Estimates, from a fitted model

# ML-estimated Debye temperature θ_D [kelvin]
Nd0.96Eu0.04: 157
GdNi2Bi2Se2O4: 243
Br11InTi2: 122
CaIn2Rh: 236
Fe3Ge2Sn: 361
AuCu4Dy: 270
TiCu2Sn: 277
CaBa3S4: 263
LiAl0.61Zn0.39: 463
GdMo6S8: 335
CeRhIn4.88Sn0.12: 232
CPb3Sc3: 236
NiSi5H11C3: 357
MnTb0.02P1.98: 689
Co6NW6: 394
CaTmCd3Pt: 219